crystal & theory & remark & formation energy [eV/atom] \\
\hline
silicon scandium yttrium oxynitride glass (Si$_{0.39}$Sc$_{0.32}$Y$_{0.29}$O$_{1.212}$N$_{0.322}$) & ML-r²SCAN & a learned potential made the glass & -3.00 \\
S$_{0.48}$Sb$_{0.27}$Ge$_{0.15}$Si$_{0.1}$ glass & ML-r2SCAN+D3 & a learned potential made the glass & -0.27 \\
tantalum silicon yttrium oxynitride glass (Ta$_{0.55}$Si$_{0.34}$Y$_{0.11}$O$_{1.377}$N$_{0.562}$) & ML-r²SCAN & a learned potential made the glass & -2.39 \\
silicon aluminum yttrium tantalum oxynitride glass (Si$_{0.37}$Al$_{0.35}$Y$_{0.22}$Ta$_{0.06}$O$_{1.042}$N$_{0.468}$) & ML-r²SCAN & a learned potential made the glass & -2.56 \\
amorphous Si76V24 oxynitride with 13% N & ML-r²SCAN & a learned potential made the glass & -2.58 \\
amorphous As18S82 & ML-r2SCAN+D3 & a learned potential made the glass & 0.02 \\
S$_{0.61}$As$_{0.19}$Ga$_{0.1}$Se$_{0.1}$ glass & ML-r2SCAN+D3 & a learned potential made the glass & -0.14 \\
amorphous Al79Si21 oxynitride with 8% N & ML-r²SCAN & a learned potential made the glass & -2.90 \\
amorphous Si24Sb17Ga13Te36Se10 & ML-r2SCAN+D3 & a learned potential made the glass & -0.09 \\
amorphous As96La4 oxynitride with 22% N & ML-r²SCAN & a learned potential made the glass & -1.52 \\
As$_{0.43}$S$_{0.36}$Si$_{0.21}$ glass & ML-r2SCAN+D3 & a learned potential made the glass & -0.24 \\
amorphous Si67Sr22Ti7Ta4 oxide & ML-r²SCAN & a learned potential made the glass & -3.04 \\
amorphous La50Ge35Sc15 oxynitride with 30% N & ML-r²SCAN & a learned potential made the glass & -2.51 \\
amorphous Si76La24 oxynitride with 13% N & ML-r²SCAN & a learned potential made the glass & -2.83 \\
Ta$_{0.58}$Sc$_{0.21}$Ti$_{0.15}$Si$_{0.06}$O$_{2.19}$ glass & ML-r²SCAN & a learned potential made the glass & -3.00 \\
amorphous Ge48S52 & ML-r2SCAN+D3 & a learned potential made the glass & -0.19 \\
Si$_{0.67}$La$_{0.23}$Al$_{0.1}$O$_{1.84}$ glass & ML-r²SCAN & a learned potential made the glass & -3.13 \\
amorphous Si55La29V16 oxynitride with 40% N & ML-r²SCAN & a learned potential made the glass & -2.36 \\
amorphous Ga32Te9Sb16Se43 & ML-r2SCAN+D3 & a learned potential made the glass & -0.40 \\
Si$_{0.58}$Sc$_{0.22}$Ta$_{0.2}$O$_{1.99}$ glass & ML-r²SCAN & a learned potential made the glass & -3.06 \\
amorphous As8Ge7S85 & ML-r2SCAN+D3 & a learned potential made the glass & -0.03 \\
silicon aluminum oxynitride glass (Si$_{0.59}$Al$_{0.41}$O$_{1.013}$N$_{0.522}$) & ML-r²SCAN & a learned potential made the glass & -2.28 \\
S$_{0.78}$Ga$_{0.14}$Ni$_{0.08}$ glass & ML-r2SCAN+D3 & a learned potential made the glass & -0.27 \\
Mg$_{0.44}$Si$_{0.36}$Sc$_{0.2}$O$_{1.46}$ glass & ML-r²SCAN & a learned potential made the glass & -3.09 \\
tin aluminum oxynitride glass (Sn$_{0.9}$Al$_{0.1}$O$_{1.187}$N$_{0.509}$) & ML-r²SCAN & a learned potential made the glass & -1.33 \\
amorphous Ga27Te57Se16 & ML-r2SCAN+D3 & a learned potential made the glass & -0.20 \\
amorphous As47Si14Se39 & ML-r2SCAN+D3 & a learned potential made the glass & -0.09 \\
Te$_{0.4}$As$_{0.28}$Ge$_{0.14}$Si$_{0.1}$Se$_{0.08}$ glass & ML-r2SCAN+D3 & a learned potential made the glass & 0.04 \\
amorphous Si52Mg42Ti6 oxynitride with 12% N & ML-r²SCAN & a learned potential made the glass & -2.70 \\
amorphous Si43Ge9Se48 & ML-r2SCAN+D3 & a learned potential made the glass & -0.24 \\
Te-As glass (25 at.% As, balance Te) & ML-r2SCAN+D3 & a learned potential made the glass & 0.12 \\
Ge$_{0.34}$S$_{0.23}$Sc$_{0.19}$Te$_{0.16}$Sb$_{0.08}$ glass & ML-r2SCAN+D3 & a learned potential made the glass & -0.50 \\